| Crystal | Space group | Method | Remark | Result |
|---|---|---|---|---|
| amorphous HfSiO4 covered by largely disordered Tc | - | ML-r2SCAN | a learned potential made the glass; this method failed a lab check | EWF 4.45 eV |
| glassy Te12.2Pb11.4Si8.8La5.7O61.9 | - | ML-r2SCAN | a learned potential made the glass | static dielectric constant ε0 16.1 |
| Al with Cl in solid solution (550 K) | - | ML-r2SCAN | - | ΔG_seg at grain boundaries -1.41 eV |
| amorphous ZrO2 covered by Sb, with 4.5 interfacial O atoms per nm² | - | ML-r2SCAN | a learned potential made the glass; this method failed a lab check | EWF 4.83 eV |
| Al1 Rh1 Tc1(110) surface | I4mm | ML-r2SCAN | - | E_vac − EF 4.76 eV |
| amorphous La61Sb39 oxide | - | ML-r2SCAN | a learned potential made the glass | static dielectric constant ε0 19.7 |
| P-3m1 BaMg2Bi2(0001) on R-3m GaGeTe(0001) | - | ML-r2SCAN+rVV10 with HSE06 band edges | - | band offset VBM(BaMg2Bi2) − VBM(GaGeTe) 1.04 eV |
| C8H20AuClN4O2 | P2/m | ML-r2SCAN+rVV10 | - | enthalpy of formation -0.27 eV per atom |